Surrogate-model predictions for real and hypothetical materials (not first-principles results).

When BaMnOSe (space group P-1) is calculated with ML-HSE, the ε_∞ is 4.5.

We ran ML-HSE on CaZn₂P₂ (space group P3̄m1) and found that its ε_∞ is 9.